Machine-learning estimates, not calculations

Within estimated DFT-HSE06, Cu migration by the interstitial mechanism in BN in P63/mmc (hexagonal, charge -1) is found to have a migration barrier of 0.13 eV. Within ML-predicted DFT-r2SCAN, diffusion of interstitial Co in polar orthorhombic HfO₂ (+1 charge state) is found to have a migration barrier of 1.91 eV. Within ML-DFT-r2SCAN, Ta migration by the interstitial mechanism in MoS2 in P63/mmc (bulk 2H, charge +2) is found to have a migration barrier of 1.67 eV. Diffusion of interstitial Cu in bulk 2H-WS₂ (neutral) was studied in estimated DFT-r2SCAN, where its migration barrier equals 0.61 eV. Within estimated DFT-HSE06, diffusion of interstitial Fe in rutile TiO₂ (+4 charge state) is found to have a migration barrier of 1.46 eV. Within ML-DFT-r2SCAN, diffusion of interstitial Te in β-Si₃N₄ (+2 charge state) is found to have a migration barrier of 0.21 eV. Pd migration by the interstitial mechanism in La2O3 in P-3m1 (hexagonal, charge +3) was studied in ML-DFT-HSE06, where its migration barrier equals 1.45 eV. P migration by the interstitial mechanism in AlAs in F-43m (zinc-blende, charge +1) was studied in ML-estimated DFT-r2SCAN, where its migration barrier equals 0.82 eV. V(Si)-mediated F(Si) diffusion in 4H-SiC (neutral) was studied in ML-predicted DFT-r2SCAN, where its migration barrier equals 5.91 eV. Diffusion of interstitial Bi in wurtzite AlN (+3 charge state) was studied in ML-predicted DFT-r2SCAN, where its migration barrier equals 1.83 eV. Within ML-DFT-HSE06, K migration by the interstitial mechanism in InP in F-43m (zinc-blende, charge +1) is found to have a migration barrier of 1.23 eV. Within ML-predicted DFT-HSE06, diffusion of interstitial Hf in cuprite Cu₂O (neutral) is found to have a migration barrier of 0.73 eV. Within ML-DFT-r2SCAN, diffusion of interstitial Mg in corundum Al₂O₃ (neutral) is found to have a migration barrier of 1.88 eV. Within surrogate DFT-r2SCAN, diffusion of interstitial Li in zinc-blende ZnS (+1 charge state) is found to have a migration barrier of 0.58 eV. Within ML-estimated DFT-HSE06, V(Te)-mediated S(Te) diffusion in zinc-blende ZnTe (-2 charge state) is found to have a migration barrier of 2.18 eV. Sr migration by the interstitial mechanism in GaAs in F-43m (zinc-blende, charge +2) was studied in ML-DFT-r2SCAN, where its migration barrier equals 1.45 eV. Sn migration by the interstitial mechanism in CaF2 in Fm-3m (fluorite-type, charge +2) was studied in ML-predicted DFT-r2SCAN, where its migration barrier equals 1.76 eV. Within ML-estimated DFT-HSE06, Mg migration by the interstitial mechanism in Y2O3 in Ia-3 (bixbyite, charge 0) is found to have a migration barrier of 1.02 eV. Within surrogate DFT-r2SCAN, diffusion of interstitial Cr in monoclinic ZrO₂ (+6 charge state) is found to have a migration barrier of 2.1 eV. Within ML-predicted DFT-HSE06, diffusion of interstitial Sb in α-quartz SiO₂ (+5 charge state) is found to have a migration barrier of 1.48 eV. Within ML-estimated DFT-r2SCAN, Zr migration by the interstitial mechanism in Y3Al5O12 in Ia-3d (garnet, charge +4) is found to have a migration barrier of 1.63 eV. Within ML-estimated DFT-r2SCAN, Sc migration by the vacancy mechanism in ZrN in Fm-3m (rock-salt, on N's site, paired with a vacancy of N) is found to have a migration barrier of 4.07 eV. Diffusion of interstitial Se in rhombohedral LiTaO₃ (+2 charge state) was studied in ML-estimated DFT-r2SCAN, where its migration barrier equals 1.35 eV. Within surrogate DFT-r2SCAN, diffusion of interstitial Pd in ordered zinc-blende InGaAs₂ (+1 charge state) is found to have a migration barrier of 0.28 eV. Within ML-predicted DFT-r2SCAN, V(Ni)-mediated Ge(Ni) diffusion in fluorite-type NiSi₂ is found to have a migration barrier of 3.2 eV. Within ML-estimated DFT-r2SCAN, Fe migration by the vacancy mechanism in ZnO in P63mc (wurtzite, on Zn's site, paired with a vacancy of Zn, charge -1) is found to have a migration barrier of 1.08 eV. Diffusion of interstitial P in rock-salt MgO (+5 charge state) was studied in ML-DFT-r2SCAN, where its migration barrier equals 3.2 eV. V(Y)-mediated Nb(Y) diffusion in rhombohedral YOF (-1 charge state) was studied in ML-predicted DFT-r2SCAN, where its migration barrier equals 3.44 eV. Within ML-predicted DFT-r2SCAN, diffusion of interstitial Ge in rhombohedral LaAlO₃ (+2 charge state) is found to have a migration barrier of 1.46 eV. Within ML-DFT-r2SCAN, diffusion of interstitial Pd in zinc-blende CdTe (+2 charge state) is found to have a migration barrier of 0.64 eV. Diffusion of interstitial Ag in α-quartz GeO₂ (neutral) was studied in ML-estimated DFT-HSE06, where its migration barrier equals 0.18 eV. C migration by the interstitial mechanism in Si2N2O in Cmc21 (orthorhombic, charge 0) was studied in ML-DFT-r2SCAN, where its migration barrier equals 2.09 eV.